To the reader: each result here is what a machine-learned model estimates the named functional would give, not a calculation or measurement. Some random noise has been added.

Estimated HSE06 puts the defect binding energy (pair and separate parts all uncharged, positive means bound) for the first-neighbour pair formed by Sb substituting for Si and Nb substituting for Si in silicon at 1.3 eV.
The pair binding energy for the Cr_i defect adjacent to an extra W atom between lattice sites in Si (remark: all defects neutral), according to estimated HSE06, is about 0.6 eV.
In the estimated HSE06 description of the B_Si substitutional defect as a nearest neighbour of the Cu_Ge substitutional defect in SiGe, the neutral-pair binding energy is 0.2 eV.
Estimated HSE06 puts the cumulative binding energy for a single Al3SiV defect in germanium (remark: all defects neutral) at 1.39 eV.
In the estimated HSE06 description of SiGe with P substituting for Ge sitting right next to one Co atom in place of a host Si atom, the defect binding energy (pair and separate parts all uncharged, positive means bound) is 2.0 eV.
For the dopant-decorated vacancy P2S2V in Si (Fd-3m) (remark: all defects neutral), the estimated HSE06 total vacancy-dopant binding energy is about 9.04 eV.
For a vacancy with one Bi and three Be on neighbouring lattice sites in Si (Fd-3m), the total complex binding energy (summed formation energies of the neutral constituents minus that of the neutral cluster) expected from estimated HSE06 is 6.9 eV.
System: a single Ru interstitial held at a vacancy decorated with one Si on adjacent substitutional sites in germanium; functional: estimated HSE06; trap binding energy (last interstitial only, all species neutral, positive if trapped): 4.44 eV.
